# Surrogate-model predictions for possibly hypothetical materials (not calculations)

| Crystal | Symmetry | Case | Method | Remark | Result |
|---|---|---|---|---|---|
| Ni$_{2}$P | Fm$\bar{3}$m | - | ML-DFT (r2SCAN) | - | mean linear CTE at 300 K 12 ×10⁻⁶ K⁻¹ |
| a-Si$_{0.48}$Ba$_{0.4}$Mg$_{0.12}$O$_{1.48}$ | - | - | ML-DFT (r2SCAN) | a learned potential made the glass | static dielectric constant 10 |
| MgPd$_{6}$Te$_{2}$ | C2/m | - | ML-hybrid DFT (HSE06) | - | predicted band gap 0.0 eV |
| In(TeO3)F | P21/c | - | ML-r2SCAN+rVV10 | - | formation enthalpy -1.8 eV atom⁻¹ |
| a-W$_{0.31}$Ge$_{0.69}$ | - | - | ML-DFT (r2SCAN) | a learned potential made the glass | mass density 9.8 g/cm^3 |
| GaS | P6$_{3}$/mmc | As substituting for S | ML-DD-RSH-CAM | further charges may be stable | (+/0) CTL above the VBM 0.4 eV |
| VCrGe$_{2}$ | Cm | (010) facet | ML-DFT (r2SCAN) | - | work function φ 4.5 eV |
| fcc Ni | - | isolated Ge solute atom | ML-DFT (r2SCAN) | - | solution energy relative to the elemental solute -0.8 eV |
| AuAs$_{3}$ | I$\bar{4}$2d | - | ML-DFT (r2SCAN) | - | ω$_{p}$ 3.4 eV |
| Mg24Sc5Cd2In | P-421m | - | ML-DFT (r2SCAN) | - | predicted band gap 0.0 eV |
| Ru$_{3}$V/a-HfO$_{2}$ | - | - | ML-DFT (r2SCAN) | a learned potential made the glass; this method failed a lab check | EWF 4.2 eV |
| β-AlIn$_{x}$Ga$_{1-x}$O$_{3}$ (x = 0.25)–β-Al$_{1.5}$In$_{0.25}$Ga$_{0.25}$O$_{3}$ heterointerface grown on β-Ga$_{2}$O$_{3}$(010) | - | - | an ML model of a dielectric-dependent hybrid+SOC | this method failed a lab check | valence-band offset (β-AlIn$_{0.25}$Ga$_{0.75}$O$_{3}$ minus β-Al$_{1.5}$In$_{0.25}$Ga$_{0.25}$O$_{3}$) 0.1 eV |
| CaGa$_{2}$SnAs$_{4}$ | I$\bar{4}$2m | (105) facet | ML-r2SCAN+rVV10 | - | E$_{vac}$ − E$_{VBM}$ 4.7 eV |
| In$_{0.1875}$Ga$_{0.8125}$As$_{0.4375}$Sb$_{0.5625}$–GaP$_{1-x}$Sb$_{x}$ (x = 0.8125) heterointerface grown on GaSb(001) | - | - | ML-HSE06+SOC | this method failed a lab check | conduction-band offset (GaP$_{0.1875}$Sb$_{0.8125}$ minus In$_{0.1875}$Ga$_{0.8125}$As$_{0.4375}$Sb$_{0.5625}$) 0.3 eV |
| YCu2 on Si(001) | - | - | ML-r2SCAN with HSE06 band edges | this method failed a lab check | Schottky barrier height for electrons 0.2 eV |
| TiPbO$_{3}$ | P2$_{1}$/m | Pb vacancy, in the growth limit that most favours this defect | ML-r2SCAN+rVV10 with HSE06 band edges | further charges may be stable | defect formation enthalpy with the Fermi energy at midgap 0.9 eV |
| Fm-3m NaBr(110) on R-3m TlBiS2(10-14) | - | - | ML-r2SCAN+rVV10 with HSE06 band edges | - | valence-band offset (NaBr minus TlBiS$_{2}$) -2.3 eV |
| LuYS$_{3}$ | R3m | neutral S vacancy, S-rich regime | ML-HSE06+D3 | - | E$_{form}$ 4.8 eV |
| amorphous Ge50Se26Si24 | - | - | ML-r2SCAN with HSE06's shift | a learned potential made the glass; this method failed a lab check | predicted optical band gap E$_{g}$ from the Tauc plot 0.8 eV |
| α-W | - | isolated Ge solute atom | ML-DFT (r2SCAN) | - | solution energy relative to the elemental solute 1.2 eV |
| amorphous Si69Zr27Al4 oxynitride with 38% N | - | - | ML-r2SCAN with HSE06's shift | a learned potential made the glass; this method failed a lab check | predicted optical band gap E$_{g}$ from the Tauc plot 3.9 eV |
| MoTi | Pmma | (001) surface | an ML model of the study of adsorption in HSE06+D4 (starting from r2SCAN's structures) | - | E$_{ads}$ of OH (HSE06+D4) -2.3 eV |
| Y$_{2}$Co$_{3}$Ga | R$\bar{3}$m | - | ML-DFT (r2SCAN) | - | formation enthalpy -0.2 eV atom⁻¹ |
| MnYBF$_{6}$ | P312 | - | ML-r2SCAN+U | - | m$_{h}$* 10 m₀ |
| cubic NiAl(110) on an orthorhombic Ru$_{2}$Si(010) substrate | - | - | ML-r2SCAN+rVV10 | this method failed a lab check | work of separation 3.9 J m⁻² |
| Rh2ZrO5 | P-1 | V on Rh's site, in the growth that favours it most | ML-r2SCAN with HSE06 band edges | further charges may be stable | defect formation enthalpy with the Fermi energy at midgap 0.8 eV |
| BaNbSbO$_{6}$ | P$\bar{3}$1c | Ge substituting for Sb | ML-DD-RSH-CAM | further charges may be stable | (0/-) CTL above the VBM 2.6 eV |
| orthorhombic Sr$_{2}$Ge(001)/cubic Si(110) interface, coincidence cell 4 | - | - | ML-r2SCAN+rVV10 with HSE06 band edges | - | valence-band offset (Sr$_{2}$Ge minus Si) 0.2 eV |
| Ti6Nb4Cr6Si5C3 | P-6 | - | ML-DFT (r2SCAN) | - | mean linear CTE at 300 K 7 ×10⁻⁶ K⁻¹ |
| ScPtGe | F$\bar{4}$3m | (110) facet | ML-DFT (r2SCAN) | - | work function φ 4.0 eV |
| Mg$_{2}$In$_{5}$Pt$_{4}$ | Cmc2$_{1}$ | Pt–Mg exchange defect, charge: 0 | ML-DFT (r2SCAN) | - | total energy change on exchanging the positions of two nearby atoms 1.6 eV |
| Au$_{2}$ZnCaS$_{4}$ | I$\bar{4}$ | - | ML-hybrid DFT (HSE06) | - | predicted band gap 0.0 eV |